ML estimates

ML-DFT (r2SCAN) run on Fe₂₉Y₂₈Co₃₄Mo₉ glass (remark: a learned potential made the glass) finished: E_form = 0.11 eV atom⁻¹
ML-DFT (r2SCAN) run on ZrRuAl₂ (P4/mmm), one zirconium and one aluminum atom with their lattice sites swapped, charge: 0 finished: site-exchange energy for two neighboring atoms = 1.28 eV
ML-hybrid DFT (HSE06) run on Cs₃CeBi₂S₆ (C2/m) finished: predicted Eg = 2.61 eV
ML-DFT (PBEsol) run on Hf₆CuP₂ (P6̄2m) finished: shear modulus = 86 GPa
ML-DFT (r2SCAN) run on TaTi₆MnV₄Ir₆ (Pm) finished: bulk resistivity at room temperature = 25.3 μΩ cm
ML-r2SCAN with HSE06 band edges run on Mg₅Ga₂ contact to Si (100), with Bi segregated at the interface (remark: this method failed a lab check) finished: Schottky barrier to the conduction band = 0.30 eV
ML-RPBE run on Ba₃Pt₇Au₈ (201) surface (Cmmm) finished: RPBE ΔE_ads(*C) = 2.60 eV
ML-DFT (r2SCAN) run on Y₄Mg₆Cu₄SnPt₃ (0001) surface (P3̄1m) finished: E_vac − EF = 3.50 eV
ML-HSE06 + spin-orbit coupling run on Ga₀.₃₁₂₅Al₀.₆₈₇₅N/Al₀.₉₃₇₅In₀.₀₆₂₅N interface, strained to Al₀.₉₃₇₅Ga₀.₀₆₂₅N (0001) (remark: this method failed a lab check) finished: ΔEv (Al₀.₆₈₇₅Ga₀.₃₁₂₅N relative to In₀.₀₆₂₅Al₀.₉₃₇₅N) = 0.07 eV
ML-DFT (r2SCAN) run on Ba₃Zn₃Ga (C2/m) finished: intraband plasma frequency = 2.22 eV
ML-r2SCAN+rVV10 run on amorphous 52SiO₂-23GeO₂-13TiO₂-12MgO (mol%) (remark: a learned potential made the glass) finished: Young's modulus of elasticity = 66 GPa
ML-DFT (r2SCAN) run on Ca₂Au₃InGa₄ (100) surface (P4̄m2) finished: γ_surf = 0.88 J m-2